Rough figures, taken from calculations and perturbed at random.

The approximate r2SCAN with HSE06 band edges functional places the hole barrier for a film of AuCu on AlN(0001) (remark: this method failed its lab check) at 3.16 eV.
At the approximate r2SCAN+rVV10 with HSE06 band edges level, the hole barrier for the monoclinic MoO$_2$(10$\bar{1}$)/cubic ZnS(110) interface (remark: this method failed a lab check: a barrier's change between two metals on one substrate) is about 0.5 eV.
Our approximate r2SCAN with HSE06 band edges estimate of the hole barrier for ZrO$_2$ with a TiW metal gate (remark: a learned potential made the glass; doubtful) is about 4.0 eV.
According to approximate r2SCAN with HSE06 band edges, the hole barrier for a film of LaS on GaSb(001) (remark: this method failed its lab check) equals -0.05 eV.
This section concerns the cubic NiAl(110)/SnSe(100) [Pnma] interface (remark: this method failed a lab check: a barrier's change between two metals on one substrate), whose hole barrier in approximate r2SCAN+rVV10 with HSE06 band edges is 0.5 eV.
In the approximate r2SCAN+rVV10 with HSE06 band edges description of monolayer PtSe2 on NbS2 (remark: this method failed a lab check: a barrier's change between two contacts, against spectra), the hole barrier is about 0.26 eV.
For a system consisting of HfO$_2$ with a crystalline Al$_3$Ta metal gate, with 4.5 interfacial O atoms per nm² (remark: a learned potential made the glass; doubtful), the approximate r2SCAN with HSE06 band edges hole barrier is 3.5 eV.
Entry for a film of TiAl on AlGaN$_2$(10$\bar{1}$0) (remark: this method failed its lab check): approximate r2SCAN with HSE06 band edges hole barrier = 2.66 eV.
The value we adopt for the approximate r2SCAN with HSE06 band edges hole barrier of a film of CuZn on GaN(000$\bar{1}$) (remark: this method failed its lab check) is 1.16 eV.
